ML-r2SCAN+D3 predicts that a-Sn0.37Te0.33Sb0.23Se0.07 (remark: a learned potential made the glass) has a form. energy of -0.08 eV/atom. ML-r2SCAN+D3 predicts that amorphous As30Ga14Se56 (remark: a learned potential made the glass) has a form. energy of -0.21 eV/atom. ML-r2SCAN meta-GGA gives a-Al0.47Si0.42Sc0.11O1.71 (remark: a learned potential made the glass) a form. energy of -3.09 eV/atom. ML-r2SCAN+D3 predicts that a-Se0.72S0.15As0.13 (remark: a learned potential made the glass) has a form. energy of 0.06 eV/atom. ML-r2SCAN meta-GGA gives amorphous silicon tantalum oxynitride (Si0.7Ta0.3O1.189N0.64) (remark: a learned potential made the glass) a form. energy of -2.15 eV/atom. ML-r2SCAN+D3 predicts that a-Se0.75Si0.19Ga0.06 (remark: a learned potential made the glass) has a form. energy of -0.28 eV/atom. ML-r2SCAN+D3 gives a-Se0.8As0.16Si0.04 (remark: a learned potential made the glass) a form. energy of -0.01 eV/atom. ML-r2SCAN meta-GGA gives a-Al0.58Ga0.3Y0.12Ox (remark: a learned potential made the glass) a form. energy of -2.93 eV/atom. ML-r2SCAN meta-GGA gives a-La0.42Ga0.3Si0.28O1.64 (remark: a learned potential made the glass) a form. energy of -3.13 eV/atom. ML-r2SCAN meta-GGA predicts that amorphous Se49Ta42La9 oxide (remark: a learned potential made the glass) has a form. energy of -2.33 eV/atom. ML-r2SCAN meta-GGA predicts that a-Al0.38Sr0.34Ti0.23Si0.05O1.47 (remark: a learned potential made the glass) has a form. energy of -3.20 eV/atom. ML-r2SCAN meta-GGA predicts that a-Si0.79Y0.14Ta0.07Ox (remark: a learned potential made the glass) has a form. energy of -3.03 eV/atom.